Machine-learning estimates, not calculations

* hafnium oxide (Pca2$_{1}$, no. 29), complex of a Li interstitial and an Y substitutional on Hf: surrogate HSE06 pair binding energy for neutral pair from neutral constituents (> 0 is attractive) 5.27 eV
* gallium phosphide, complex of a Ge substitutional on Ga and a Cl substitutional on P: ML-estimated HSE06 pair binding energy for (Cl$_{P}$–Ge$_{Ga}$)$^{3+}$ from Cl$_{P}^{2+}$ + Ge$_{Ga}^{1+}$ (> 0 is attractive) -1.04 eV
* 3C-silicon carbide (F-43m, no. 216), complex of a F interstitial and a Sn substitutional on C: ML-estimated HSE06 pair binding energy for (Sn$_{C}$–F$_{i}$)$^{0}$ from Sn$_{C}^{1+}$ + F$_{i}^{1-}$ (> 0 is attractive) 1.24 eV
* romarchite (tin monoxide), complex of a vanadium interstitial and an Y substitutional on Sn: surrogate HSE06 pair binding energy for (Y$_{Sn}$–vanadium$_{i}$)$^{4+}$ from Y$_{Sn}^{1+}$ + vanadium$_{i}^{3+}$ (> 0 is attractive) -0.59 eV
* rutile tin dioxide (P4$_{2}$/mnm, no. 136), complex of a Fe interstitial and a Ge substitutional on Sn: estimated HSE06 pair binding energy for (Ge$_{Sn}$–Fe$_{i}$)$^{2+}$ from Ge$_{Sn}^{0}$ + Fe$_{i}^{2+}$ (> 0 is attractive) 0.43 eV
* sinoite (disilicon dinitride oxide), complex of a Co interstitial and a Li substitutional on Si: surrogate HSE06 pair binding energy for (Li$_{Si}$–Co$_{i}$)$^{0}$ from Li$_{Si}^{1-}$ + Co$_{i}^{1+}$ (> 0 is attractive) 2.93 eV
* sphalerite (zinc sulfide), complex of a Zn-site vacancy and an As substitutional on Zn: ML-estimated HSE06 pair binding energy for (As$_{Zn}$–V$_{Zn}$)$^{3-}$ from As$_{Zn}^{1-}$ + V$_{Zn}^{2-}$ (> 0 is attractive) -0.69 eV
* h-boron nitride, complex of a Lu substitutional on B and a Ga substitutional on B: ML-HSE06 pair binding energy for (Ga$_{B}$–Lu$_{B}$)$^{1-}$ from Ga$_{B}^{1-}$ + Lu$_{B}^{0}$ (> 0 is attractive) 0.56 eV
* zinc blende Si$_{0.5}$Ge$_{0.5}$, complex of a Mg substitutional on Si and a C substitutional on Si, ordered alloy: ML-estimated HSE06 pair binding energy for neutral pair from neutral constituents (> 0 is attractive) 0.35 eV
* ordered Hf$_{0.5}$Zr$_{0.5}$O$_{2}$ (Pc, no. 7), complex of a Mg substitutional on Hf and a Li substitutional on Zr, ordered alloy: surrogate HSE06 pair binding energy for (Li$_{Zr}$–Mg$_{Hf}$)$^{1-}$ from Li$_{Zr}^{0}$ + Mg$_{Hf}^{1-}$ (> 0 is attractive) 1.39 eV
* C (Fd-3m), Si on C's site next to Sn on C's site: estimated HSE06 pair binding energy for (Si$_{C}$–Sn$_{C}$)$^{2+}$ from Si$_{C}^{0}$ + Sn$_{C}^{0}$ + 2 h⁺ (> 0 is attractive) -1.79 eV
* corundum (alumina), complex of interstitial O and a Ca substitutional on Al: surrogate HSE06 pair binding energy for (Ca$_{Al}$–O$_{i}$)$^{1+}$ from Ca$_{Al}^{0}$ + O$_{i}^{1+}$ (> 0 is attractive) 1.24 eV
* alpha-quartz SiO2 (P3221), Ba on Si's site next to F on O's site: surrogate HSE06 pair binding energy for neutral pair from neutral constituents (> 0 is attractive) 6.5 eV
* indium phosphide, complex of a F substitutional on P and an As substitutional on In: ML-HSE06 pair binding energy for (As$_{In}$–F$_{P}$)$^{0}$ from As$_{In}^{0}$ + F$_{P}^{0}$ (> 0 is attractive) 1.53 eV
* silicon, complex of a substitutional Al atom and a substitutional Ag atom: estimated HSE06 pair binding energy for neutral pair from neutral constituents (> 0 is attractive) 1.37 eV
* gallium nitride, complex of a Co interstitial and a Fe substitutional on Ga: ML-estimated HSE06 pair binding energy for neutral pair from neutral constituents (> 0 is attractive) 1.52 eV
* ZnTe (F-43m), In on Zn's site next to Na on Zn's site: ML-HSE06 pair binding energy for (In$_{Zn}$–Na$_{Zn}$)$^{0}$ from In$_{Zn}^{1+}$ + Na$_{Zn}^{1-}$ (> 0 is attractive) 0.33 eV
* calcium fluoride (Fm-3m, no. 225), complex of a Ni interstitial and a Ca-site vacancy: ML-estimated HSE06 pair binding energy for (V$_{Ca}$–Ni$_{i}$)$^{0}$ from V$_{Ca}^{2-}$ + Ni$_{i}^{2+}$ (> 0 is attractive) 3.28 eV
* rhombohedral perovskite lanthanum aluminate, complex of a Fe substitutional on La and a Cu substitutional on La: ML-predicted HSE06 pair binding energy for (Cu$_{La}$–Fe$_{La}$)$^{1+}$ from Cu$_{La}^{0}$ + Fe$_{La}^{1+}$ (> 0 is attractive) 0.61 eV
* β-gallium oxide, complex of a Cu interstitial and a Ga-site vacancy: ML-estimated HSE06 pair binding energy for Fermi level at the conduction band minimum (> 0 is attractive) 2.88 eV
* germanium, complex of an O interstitial and a Ni interstitial: ML-HSE06 pair binding energy for Fermi level in the middle of the gap (> 0 is attractive) 0.37 eV
* CuAu-type In$_{0.5}$Ga$_{0.5}$As, complex of a S substitutional on As and an Ag substitutional on In, ordered alloy: ML-estimated HSE06 pair binding energy for (Ag$_{In}$–S$_{As}$)$^{0}$ from Ag$_{In}^{1-}$ + S$_{As}^{1+}$ (> 0 is attractive) 0.6 eV
* magnesium oxide, complex of a Ni interstitial and a Ni substitutional on Mg: ML-predicted HSE06 pair binding energy for (Ni$_{Mg}$–Ni$_{i}$)$^{1+}$ from Ni$_{Mg}^{0}$ + Ni$_{i}^{1+}$ (> 0 is attractive) 0.46 eV
* aluminum arsenide, complex of a Sb substitutional on Al and a Li substitutional on Al: estimated HSE06 pair binding energy for (Li$_{Al}$–Sb$_{Al}$)$^{1-}$ from Li$_{Al}^{2-}$ + Sb$_{Al}^{1+}$ (> 0 is attractive) 0.82 eV